# Learned estimates of DFT results for real and hypothetical materials (not simulated directly)

Q: What does ML-r2SCAN give for NbB2 on SiGe(110)?
A: The γ_int is 1.24 J/m².

Task: estimate the ML-r2SCAN result for the ZnO(000-1)/Er interface.
Answer: γ_int -7.10 J/m²

Q: What does ML-r2SCAN give for Zr5Si3 on β-Ga2O3(001)?
A: The γ_int is -1.99 J/m².

Q: What does ML-r2SCAN give for the Si(111)/Y2C interface?
A: The γ_int is -0.39 J/m².

Task: estimate the ML-r2SCAN result for the Ga2AsSb(001)/HfB2 interface.
Answer: γ_int 2.02 J/m²

Q: What does ML-r2SCAN give for HfSn on Ge(111)?
A: The γ_int is 0.23 J/m².

Task: estimate the ML-r2SCAN result for the InP(001)/Nb2Se3 interface.
Answer: γ_int 0.72 J/m²

Q: What does ML-r2SCAN give for HfH2 on InP(001)?
A: The γ_int is 0.42 J/m².

Task: estimate the ML-r2SCAN result for the GaN(0001)/V3Rh interface.
Answer: γ_int 1.06 J/m²

Task: estimate the ML-r2SCAN result for the CdZnTe2(110)/VSn2 interface.
Answer: γ_int 0.69 J/m²

Task: estimate the ML-r2SCAN result for RhSi on Ge(001).
Answer: γ_int 1.16 J/m²

Q: What does ML-r2SCAN give for the AlSb(001)/CaAl2 interface?
A: The γ_int is 0.21 J/m².

Task: estimate the ML-r2SCAN result for the ZnS(110)/Nb6C5 interface.
Answer: γ_int 0.89 J/m²

Q: What does ML-r2SCAN give for the GaN(000-1)/Au3Zn interface?
A: The γ_int is 1.01 J/m².

Task: estimate the ML-r2SCAN result for the AlGaN2(000-1)/Ta2Si interface.
Answer: γ_int 1.53 J/m²

Q: What does ML-r2SCAN give for ScIn3 on Ga2AsSb(001)?
A: The γ_int is 0.27 J/m².

Task: estimate the ML-r2SCAN result for TiNi2Ga on CdTe(110).
Answer: γ_int 0.77 J/m²

Q: What does ML-r2SCAN give for NbB on AlP(110)?
A: The γ_int is 1.65 J/m².

Task: estimate the ML-r2SCAN result for the CdTe(001)/Ta2B interface.
Answer: γ_int 1.42 J/m²

Q: What does ML-r2SCAN give for Nb3Ga2 on CdTe(001)?
A: The γ_int is 0.95 J/m².

Q: What does ML-r2SCAN give for the Si(001)/AuIn2 interface, with interfacial Ge?
A: The γ_int is 0.89 J/m².

Task: estimate the ML-r2SCAN result for the CdSe(0001)/Os interface.
Answer: γ_int 1.94 J/m²

Q: What does ML-r2SCAN give for VAu2 on GaN(10-10)?
A: The γ_int is 1.17 J/m².

Q: What does ML-r2SCAN give for the Ge(111)/TiSb interface?
A: The γ_int is 0.62 J/m².